Machine-learning estimates

Cs$_{2}$Mn$_{3}$Se$_{4}$ (space group Ibam, #72) by ML-HSE06 → electronic dielectric constant 4.6
Mg6PtNi (space group Pm-3), (111) surface by ML-RPBE → E$_{ad}$ of S using RPBE -2.1 eV
GaAl4P5 (space group Imm2), Mg on Al's site by ML-HSE06 (remark: further charges may be stable) → ε(-1/0) − E$_{v}$ 0.1 eV
Sr$_{2}$CuO$_{2}$Br (space group R$\bar{3}$m, #166), fluorine-on-oxygen substitution (FO), in the growth limit that most favours this defect by ML-r²SCAN with HSE06 band edges (remark: further charges may be stable) → E$_{form}$ (E$_{F}$ at midgap) 2.0 eV
Mn$_{2}$NbAlBi$_{2}$Mo$_{3}$O$_{21}$ (space group Cc, #9) by ML-r²SCAN+rVV10 → hole effective mass m$_{h}$* 12 mₑ
β-Ga2O3/β-Al1.5In0.5O3 on β-Y2O3(001) by an ML model of a dielectric-dependent hybrid + SOC (remark: this method failed a lab check) → band offset VBM(β-Ga$_{2}$O$_{3}$) − VBM(β-Al$_{1.5}$In$_{0.5}$O$_{3}$) 0.4 eV
crystalline Mo$_{3}$IrN$_{4}$–Al$_{2}$O$_{3}$ interface, interfacial oxygen 4.5 nm⁻² by ML-r²SCAN (remark: a learned potential made the glass) → work per unit area to separate the interface without relaxation 2.9 J/m2
V$_{7}$Sb$_{3}$O$_{24}$ (space group P1, #1) by ML-HSE06 → estimated energy gap 2.4 eV
Cs$_{3}$LiSi$_{4}$ (110) surface (space group Pmmn, #59) by ML-r²SCAN → ionization potential (IP) 2.0 eV
6H-SiC(000$\bar{1}$)/ZrBi interface by ML-r²SCAN with HSE06 band edges (remark: this method failed a lab check) → n-type SBH 1.2 eV
SrCaTl (112) surface (space group Pnma, #62) by ML-r²SCAN → surface energy σ 0.6 J/m2
Ba$_{6}$Pt$_{2}$La (0001) surface (space group P$\bar{3}$1m, #162) by ML-r²SCAN → surface energy σ 0.2 J/m2
MnMoSeO$_{6}$ (space group P2$_{1}$2$_{1}$2, #18), T/K = 300 by ML-r²SCAN+U → isotopically pure κ$_{ph}$ 1.5 W m⁻¹ K⁻¹
Mn3Pd6Bi (space group C2/m) by ML-r²SCAN → shear modulus 44 GPa
Fm-3m Cu(111) on I4/mmm CsAuCl3(112) by ML-r²SCAN+rVV10 with HSE06 band edges (remark: this method failed a lab check) → n-type SBH 0.0 eV
VSe$_{2}$ contact to GeSe monolayer by ML-r²SCAN+rVV10 with HSE06 band edges (remark: this method failed a lab check) → n-type SBH 1.7 eV
HfGeO$_{4}$(001) (scheelite type)/Ni(001) interface by ML-r²SCAN+rVV10 (remark: this method failed a lab check) → reversible work per unit area to separate the interface into two free surfaces 1.6 J/m2
Si$_{0.57}$Mg$_{0.34}$Zr$_{0.09}$O$_{1.087}$N$_{0.382}$ glass by ML-r²SCAN+rVV10 (remark: a learned potential made the glass) → density 3.1 g/cm3
La$_{3}$CuAl (space group C2/m, #12) by ML-PBEsol → formation enthalpy -0.2 eV atom⁻¹
69.3SiO$_{2}$-30.7Y$_{2}$O$_{3}$ glass (mol%) by ML-r²SCAN (remark: a learned potential made the glass) → energy of formation per atom -3.3 eV atom⁻¹
RaZrN$_{2}$ (space group P4/nmm, #129) by ML-HSE06 → estimated energy gap 2.0 eV
Si$_{0.86}$Y$_{0.14}$O$_{0.699}$N$_{0.821}$ glass by ML-r²SCAN (remark: a learned potential made the glass) → static dielectric constant 9
La(OH)$_{2}$Cl (space group P2$_{1}$/m, #11) by ML-r²SCAN (remark: without LO-TO splitting) → ω$_{max}$(Γ) 3774 cm^-1
Sr3Al3N5 (space group P-1) by ML-r²SCAN → m$_{e}$* 0.4 mₑ
junction between AgNbO$_{3}$ and CaZrO$_{3}$, strained to SrTiO$_{3}$ (001) by an ML model of a dielectric-dependent hybrid + SOC (remark: this method failed a lab check) → band offset VBM(AgNbO$_{3}$) − VBM(CaZrO$_{3}$) 1.3 eV
Ba2Ti3Ta4O18 (space group P21/c), O vacancy, in the growth that favours it most by ML-r²SCAN with HSE06 band edges (remark: further charges may be stable) → E$_{form}$ (E$_{F}$ at midgap) -2.0 eV
LiLaHgF6 (space group P3) by ML-HSE06 → estimated energy gap 5.4 eV
41.5Al$_{2}$O$_{3}$-46.2HfO$_{2}$-12.3Y$_{2}$O$_{3}$ glass (mol%) by ML-r²SCAN+rVV10 (remark: a learned potential made the glass) → density 5.8 g/cm3
BrAl$_{4}$Te$_{7}$ (space group Pmn2$_{1}$, #31) by ML-HSE06 → estimated energy gap 0.8 eV
Ac(100) [Fm$\bar{3}$m] contact to ZrO$_{2}$(101) [P4$_{2}$/nmc] by ML-r²SCAN+rVV10 with HSE06 band edges (remark: this method failed a lab check) → n-type SBH 0.8 eV
V2ReRu (space group Fm-3m) by ML-r²SCAN → plasma frequency 5.3 eV
Zr$_{2}$Cu$_{3}$ (space group I$\bar{4}$3m, #217) by ML-r²SCAN → plasma frequency 2.3 eV